Machine-learning estimates, not calculations

orthorhombic Na<sub>2</sub>PtO<sub>2</sub> (001)/orthorhombic TlF<sub>3</sub> (010) by ML-predicted r2SCAN+rVV10 -> work of separation 2.2 J/m²
cubic BN (100)/cubic GeTe (100) by ML-predicted r2SCAN+rVV10 -> work of separation 0.6 J/m²
Fm-3m MnS(100) on P-3m1 SrMg2N2(10-11) by ML-predicted r2SCAN+rVV10 -> work of separation 1 J/m²
Pm-3m NiAl(110) on Fm-3m Co2MnGe(110) by ML-predicted r2SCAN+rVV10 -> work of separation 4.2 J/m²